# Learned estimates of DFT results for known or invented materials (not first-principles results)

[ML-r²SCAN] amorphous SiO2/HfO2 with a dipole layer of Sm oxide (3.6×10¹⁴ cations/cm²) (remark: a learned potential made the glass; this method failed a lab check; the HfO2 is largely crystalline): shift in threshold voltage = -0.492 V
[ML-r²SCAN+rVV10] C14H10Cl2As4 (space group C2/c): electron effective mass m* = 2.60 m_e